Values estimated by a neural network for real and hypothetical materials.

At the ML-HSE level, TiZnO₃ (C2/m) shows an estimated band gap of 4.4 eV.
According to ML-HSE, RhHgNaF₆ (P3̄1c) has an estimated band gap of 3.4 eV.
According to ML-DD-RSH-CAM with spin-orbit coupling, PtNaRbP₂ (Cm) has an estimated band gap of 1.2 eV.
According to ML-HSE, NaBaCuF6 (P1) has an estimated band gap of 3.5 eV.
According to ML-HSE, VNbRu2Sb2 (Pm) has an estimated band gap of 0.9 eV.
According to ML-HSEsol, PaCsO₃ (Pnma) has an estimated band gap of 4.9 eV.
According to ML-HSE, CsSrSb₂Te₄Au₂ (Cm) has an estimated band gap of 0.0 eV.
According to ML-DD-RSH-CAM, C₃H₄O₂Cl₂ (C2/c) has an estimated band gap of 8.5 eV.